formula & symmetry & system & method & remark & result \\
\hline
amorphous (Y2O3)0.626(Al2O3)0.243(SiO2)0.131 & - & - & an ML model of a learned potential & - & ρ 4.47 g/cc \\
tetragonal germanium(IV) oxide (GeO2) & #122 & Rh-on-Ge substitution, at the defect's most favorable μ limit & ML-r2SCAN with HSE06 band edges & further charges may be stable & defect formation energy E^f for a mid-gap Fermi level 2.88 eV \\
amorphous Mo55Hf21Sn14In10 oxide & - & - & ML-r2SCAN+rVV10 & a learned potential made the glass & E_form -2.46 eV/atom \\
amorphous Ta52Ti39Al9 oxide & - & - & ML-r2SCAN+rVV10 & a learned potential made the glass & E-modulus 101 GPa \\
monoclinic neodymium(III) tungstate (Nd2W3O12) & #15 & - & ML-HSE06 & - & ε_inf 3.54 \\
triclinic FeS4P4 & #1 & - & ML-r²SCAN & without LO-TO splitting & top zone-centre optical mode 536 1/cm \\
orthorhombic AlNbAsO5 & #53 & - & ML-r2SCAN+U & - & formation energy from the elements -2.45 eV/atom \\
monoclinic silver metaborate (AgBO2) & #9 & (010) slab, from the bulk band edges & ML-HSE06 & - & E_vac − E_VBM 5.81 eV \\
triclinic C26H18Cl2N2Pd & #2 & - & ML-r2SCAN+rVV10 & - & effective mass of electrons 8.2 m_0 \\
trigonal K2Na2Mg4Ti3Se12 & #156 & - & ML-r²SCAN & - & formation energy from the elements -1.39 eV/atom \\
cubic elemental magnesium (Mg) & #217 & single copper impurity atom & ML-r²SCAN & - & enthalpy of dissolution of the solute from its elemental form 0.24 eV \\
monoclinic Zn4CdSb9As3S23 & #14 & (001) slab & ML-r2SCAN+rVV10 & - & surface formation energy 0.33 J/m2 \\